Neural-network predictions for known or invented materials

At the ML model of a dielectric-dependent hybrid+SOC level, the β-Al₁.₅Ga₀.₅O₃/β-AlGaO₃ interface, strained to β-AlIn₀.₂₅Ga₀.₇₅O₃ (2̄01) (remark: this method failed a lab check) shows an electron barrier from the first layer into the second of -0.37 eV.